Estimates for ideal, clean interfaces

Compound & Functional & Remark & Work of separation [J/m²] \\
\hline
IrO$_2$(110) grown on TmOI(001) & estimated r2SCAN+rVV10 & this method failed a lab check: work of separation & 0.4 \\
Li(110) coating on CaTiO$_3$(001) (orthorhombic perovskite type) & estimated r2SCAN+rVV10 & this method failed a lab check: a work of adhesion's change between two substrates & 1.3 \\
NbP(103) grown on WSi$_2$(001) & estimated r2SCAN+rVV10 & - & 2.6 \\
YB$_2$(11-20) grown on NbAs(001) & estimated r2SCAN+rVV10 & - & 3.4 \\
Pm(0001) grown on Ti$_8$C$_5$(01-12) & estimated r2SCAN+rVV10 & - & 2.6 \\
HfW$_2$(100) grown on Sr$_2$Ta$_2$O$_7$(010) & estimated r2SCAN+rVV10 & this method failed a lab check: work of separation & 1.7 \\
Ti$_3$Ge(110) grown on Pb(110) & estimated r2SCAN+rVV10 & - & 1.8 \\
Pt3Sn(111) on TiO2(110) (rutile structure) & estimated r2SCAN+rVV10 & this method failed a lab check: a work of adhesion's change between two substrates & 0.9 \\